Estimates, from a fitted model

# ML-estimated lattice constant c [nm]; ML-estimated average atomic volume [Å³ per atom]; ML-estimated formation enthalpy per atom [eV/atom]; ML-estimated shear modulus [GPa]; ML-estimated Debye θ [kelvin]
Ru2.25S0.69Sn0.75Sb0.31 [P6_3/mmc]: 0.88 16.03 -0.24 64 270
NaSr3V2O7F3 [P32]: 0.95 14.52 -3.14 32.3 390
Rb3DyF6 [I4/mmm]: 1.16 20.9 -3.52 14.2 230
Ge2SbIrO2F6 [P-4n2]: 0.86 16.67 -2.04 14.2 210
Sm5B2C5 [P4/ncc]: 0.82 15.63 -0.55 54 350
EuMnSb2 [I4/mmm]: 1.46 27.2 -0.72 27.6 210
NdI3O12 [P6_3/m]: 0.80 15.23 -0.80 22.3 270
LuMn6Al2.66Ge3.34 [P6/mmm]: 0.76 14.78 -0.34 71 420
La0.99SeBi0.01F [P63/mmc]: 0.98 21.0 -3.24 43.1 310
Gd2TeS2 [I4/mmm]: 1.46 27.3 -2.14 27.4 220
InRh2Tm [I4/mmm]: 0.60 17.47 -0.84 60 300
Yb2Ge2Tl5 [R-3m]: 1.24 25.9 -0.34 13.4 120
Tl0.97Rb0.03InTe2 [I4/mcm]: 0.77 32.5 -0.41 14.2 140
EuNbGe [I4/mmm]: 1.02 22.8 -0.60 37.8 230
EuBeAgP2 [P-3m1]: 0.86 18.71 -0.75 43.9 310
Ba3CdO6Pd [R-3c]: 1.25 15.98 -2.13 45.2 320
Ta5In2Al [I4/mcm]: 0.64 18.28 -0.12 74 260
Bi5Sb3H [P63/mcm]: 0.96 29.0 0.03 14.2 120
Ba3La2MoO9 [P6_3/mmc]: 1.36 16.52 -3.12 40.0 320
K5HS4Br2O12 [P4/mnc]: 0.81 17.71 -1.79 10.2 240
LiAlNiF6 [P42/mnm]: 0.85 10.30 -3.18 49.8 560
K3CuCl5 [I4/mcm]: 1.20 27.3 -1.76 7.6 200
CaBiF [P4/nmm]: 0.95 22.9 -2.30 20.2 200
Rb2SF6 [P-3m1]: 0.56 17.19 -2.26 8.3 190
InH6As2O6Cl [P6_3mc]: 0.83 12.11 -1.12 12.8 280
CdAg2GeSe4 [I-4]: 1.14 25.8 -0.36 14.4 180
EuNiSbF [P4/nmm]: 0.93 19.00 -1.86 28.8 220
HoRh5.7Ir0.3P4 [P-6m2]: 0.376 14.19 -0.93 77 340
Cs3Bi0.53Sb1.47Br9 [P-3m1]: 0.97 38.3 -1.31 7.3 130
SrEu2P2 [P-3m1]: 0.96 29.7 -1.39 29.1 250
LaFe4Ru [P6/mmm]: 0.399 15.78 -0.05 46.1 290
Rb4CdN2 [R-3m]: 2.53 30.2 -0.09 9.9 170